Machine-learning estimates, not calculations

| formula | space group | case | method | binding energy (attraction positive) for Sr_Hf(-2) + K_i(-1) → Sr_Hf–K_i(-3) [eV] |
|---|---|---|---|---|
| HfO2 | Pca21 | K_i interstitial beside Sr on the Hf site | surrogate HSE06 | 0.3 |